Surrogate-model predictions

formula; symmetry; system; functional; remark; result
monoclinic HfO2; -; K_i-N_i pair; estimated HSE06; -; binding energy (positive if they attract) (Fermi level at the host's own trapped hole's level) -0.22 eV
4H-SiC; -; Pt at a site normally held by Si in the first coordination shell of substitutional B on the C site; ML-estimated HSE06; -; binding energy (attraction positive) for B_C(-1) + Pt_Si(0) → B_C–Pt_Si(-1) 0.86 eV
bulk hexagonal BN; -; nearest-neighbor pair of interstitial Ni and Ca at a B site; ML-predicted HSE06; -; binding energy of the -1 complex 1.18 eV
Si-I; -; Pt on the Si site paired with a Fe interstitial; surrogate HSE06; shallow levels aren't counted; energy of the 0/-1 transition above the valence band top 0.93 eV
HfZrO4; Pc; Lu at a Zr site next to substitutional Sc on the Zr sublattice, an ordered alloy; surrogate HSE06; shallow levels aren't counted; energy of the 0/-2 transition below the conduction band bottom 4.42 eV
bixbyite In2O3; Ia-3; Cl on O's site next to interstitial H; estimated HSE06; -; charge-conserving binding energy for Cl_O(+1) + H_i(+1) → Cl_O–H_i(+2) -0.31 eV
wurtzite GaN; -; complex of Mg on the Ga site and a C atom at an interstitial site; estimated HSE06; -; binding energy, neutral complex from neutral partners 2.79 eV
ZrO2; P42/nmc; Na on interstitial sites in charge state +1, tetragonal; surrogate r2SCAN; -; migration enthalpy 1.95 eV